Estimated by a model fitted to DFT

crystal	theory	remark	work of separation (WoS) [J m⁻²]
full-Heusler Co$_2$FeAl(110)/tetragonal BiOCl(001) stack	ML-r²SCAN+rVV10	this method failed a lab check: work of separation	0.48
trigonal La$_2$O$_3$(01$\bar{1}$1)/cubic Cs$_2$SnCl$_6$(111) stack	ML-r²SCAN+rVV10	-	0.49
tetragonal PrOI(001)/cubic Rb$_2$O(111) stack	ML-r²SCAN+rVV10	-	0.2
cubic LuRh$_2$(100)/3C-Ag(110) stack	ML-r²SCAN+rVV10	-	2.8
R-3m TlBiS2(0001) on Cmcm CaSO4(001)	ML-r²SCAN+rVV10	-	0.23
hexagonal Co(0001)/tetragonal TlSe(211) stack	ML-r²SCAN+rVV10	this method failed a lab check: work of separation	2.02
Cmcm YSi(001) on P-3m1 Mg3Sb2(0001)	ML-r²SCAN+rVV10	this method failed a lab check: work of separation	1.33
cubic Ag$_2$MoO$_4$(111)/orthorhombic PtF$_4$(110) stack	ML-r²SCAN+rVV10	-	1.36